{"formula": "Ag2O5SiZr", "sg": "Fmmm", "xc": "ML-r²SCAN", "estimated Eg [eV]": 1.59}
{"formula": "Y4MgS7", "sg": "R3m", "xc": "ML-r2SCAN+rVV10", "estimated Eg [eV]": 1.60}
{"formula": "Hf6Mg2Ti4Al3Au5", "sg": "Amm2", "xc": "ML-r²SCAN", "estimated Eg [eV]": 0.00}
{"formula": "AlN2Si3Zr3", "sg": "Fdd2", "xc": "ML-r²SCAN", "estimated Eg [eV]": 0.00}
{"formula": "Dy18Ir2Os3Te6", "sg": "P-62m", "xc": "ML-r²SCAN", "remark": "4f levels left out", "estimated Eg [eV]": 0.00}
{"formula": "MgTe3Zr2", "sg": "R-3m", "xc": "ML-r2SCAN+rVV10", "estimated Eg [eV]": 0.00}
{"formula": "AsBa6F24Sc3", "sg": "I4/m", "xc": "ML-r²SCAN", "estimated Eg [eV]": 5.26}
{"formula": "TaW3C4", "sg": "P-6m2", "xc": "ML-r²SCAN", "estimated Eg [eV]": 0.00}